Estimates for ideal, clean interfaces

Cmcm Pd3Te2(021) on P-3m1 CaI2(0001); surrogate r²SCAN+rVV10 (remark: this method failed a lab check: work of separation); interfacial work of separation: 0.33 J m⁻²
CoSn₂ (100) on YIr₂ (111); surrogate r²SCAN+rVV10; interfacial work of separation: 2.97 J m⁻²
SrRuO₃ (010) on InGaN₂ (010) [wurtzite (10-10)]; surrogate r²SCAN+rVV10 (remark: this method failed a lab check: work of separation); interfacial work of separation: 1.6 J m⁻²
film of W (110) on orthorhombic perovskite-type LaInO₃ (010); surrogate r²SCAN+rVV10 (remark: this method failed a lab check: a work of adhesion's change between two substrates); interfacial work of separation: 2.87 J m⁻²
AuSn (101̄1) on Sb₂Te (0001); surrogate r²SCAN+rVV10; interfacial work of separation: 0.73 J m⁻²
InGa₃N₄ (010) [wurtzite (11-20)] on ZnAl₂Se₄ (100); surrogate r²SCAN+rVV10; interfacial work of separation: 0.57 J m⁻²
film of Hf (0001) on Ti-terminated 211 MAX-type Ti₂SC (0001); surrogate r²SCAN+rVV10 (remark: this method has passed no lab check, and failed one on pairs that react); interfacial work of separation: 3.87 J m⁻²
MoP (101̄0) on PdSb₂ (111); surrogate r²SCAN+rVV10; interfacial work of separation: 2.1 J m⁻²
Fm-3m ThN(100) on Pbca PdS2(001); surrogate r²SCAN+rVV10 (remark: this method failed a lab check: work of separation); interfacial work of separation: 1.62 J m⁻²
film of Mo (110) on scheelite-type HfGeO₄ (112); surrogate r²SCAN+rVV10 (remark: this method failed a lab check: a work of adhesion's change between two substrates); interfacial work of separation: 2.75 J m⁻²
Fm-3m Ni(100) on R-3c Al2O3(01-12); surrogate r²SCAN+rVV10 (remark: this method failed a lab check: work of separation); interfacial work of separation: 1.84 J m⁻²
CaF₂ (110) on Si₃Ge (112) [diamond structure (110)]; surrogate r²SCAN+rVV10; interfacial work of separation: 1.01 J m⁻²
LaSb (100) on Al (100); surrogate r²SCAN+rVV10; interfacial work of separation: 1.12 J m⁻²
P6/mmm MgB2(10-10) on P-3m1 Li2CeP2(0001); surrogate r²SCAN+rVV10 (remark: this method failed a lab check: work of separation); interfacial work of separation: 2.02 J m⁻²
VH₂ (111) on AlSb (111)B; surrogate r²SCAN+rVV10 (remark: this method failed a lab check: work of separation); interfacial work of separation: 0.87 J m⁻²
Fd-3m HfMo2(110) on Pbam Ti9Se2(010); surrogate r²SCAN+rVV10; interfacial work of separation: 3.42 J m⁻²
YI₃ (0001) on MgCl₂ (0001); surrogate r²SCAN+rVV10; interfacial work of separation: 0.17 J m⁻²
TbZn (110) on Ni₂Ge (100); surrogate r²SCAN+rVV10; interfacial work of separation: 2.8 J m⁻²
TaP (001) on Os (0001); surrogate r²SCAN+rVV10; interfacial work of separation: 6.12 J m⁻²
ScSi (111) on CuGaSe₂ (103); surrogate r²SCAN+rVV10 (remark: this method failed a lab check: work of separation); interfacial work of separation: 1.6 J m⁻²
Ru (101̄0) on ErMg (100); surrogate r²SCAN+rVV10; interfacial work of separation: 4.06 J m⁻²
ThNi₂ (0001) on AgAlSe₂ (101); surrogate r²SCAN+rVV10 (remark: this method failed a lab check: work of separation); interfacial work of separation: 1.9 J m⁻²
P-3m1 Ba5Nb4O15(0001) on Fm-3m PbF2(111); surrogate r²SCAN+rVV10; interfacial work of separation: 0.44 J m⁻²
Ca(001) on CaMoO4(001) (scheelite structure); surrogate r²SCAN+rVV10 (remark: this method failed a lab check: a work of adhesion's change between two substrates); interfacial work of separation: 1.39 J m⁻²
MoSi₂ (110) on Rb₂S (111); surrogate r²SCAN+rVV10 (remark: this method failed a lab check: work of separation); interfacial work of separation: 0.38 J m⁻²
film of Ga (010) on antifluorite-type Li₂O (110); surrogate r²SCAN+rVV10 (remark: this method failed a lab check: a work of adhesion's change between two substrates); interfacial work of separation: 0.87 J m⁻²
Ru (0001) on Ag₂BaGeS₄ (110); surrogate r²SCAN+rVV10 (remark: this method failed a lab check: work of separation); interfacial work of separation: 1.82 J m⁻²
NbTe₄ (110) on CaSO₄ (001); surrogate r²SCAN+rVV10 (remark: this method failed a lab check: work of separation); interfacial work of separation: 0.21 J m⁻²
LaCu₂ (0001) on Ni₃B (010); surrogate r²SCAN+rVV10; interfacial work of separation: 3.86 J m⁻²
V₃Sb (100) on PaAs₂ (001); surrogate r²SCAN+rVV10; interfacial work of separation: 2.38 J m⁻²
TiSi₂ (010) (Cmcm) on TaP (103); surrogate r²SCAN+rVV10; interfacial work of separation: 2.92 J m⁻²
In (110) on HfN (100); surrogate r²SCAN+rVV10; interfacial work of separation: 1.37 J m⁻²